Estimates for ideal, clean interfaces

| Formula | Functional | Remark | Work of separation [J/m²] |
|---|---|---|---|
| CoSn (20-21)/AgYTe2 (001) interface | estimated r2SCAN+rVV10 | this method failed a lab check: work of separation | 1 |
| CuInS2 (101)/Sr2ZnN2 (001) interface | estimated r2SCAN+rVV10 | - | 0.6 |